Estimates from a network trained on simulations for possibly hypothetical materials (not simulated directly).

crystal	space group	method	result
Sc₅Ti₄Al₂Sb₄	Pm, no. 6	ML-r2SCAN meta-GGA	lowest of the three principal unscreened plasma energies 1.3 eV
NbFePt2	Pmmn	ML-r2SCAN meta-GGA	66 component of the elastic stiffness tensor in Voigt notation 69 GPa